ML estimates

Within ML-r²SCAN+rVV10 shifted to the HSE06 gap, Cs<sub>2</sub>SI<sub>2</sub>Br<sub>4</sub> in I4/mmm, tetragonal is found to have an ordinary refractive index at 589 nm of 2.83.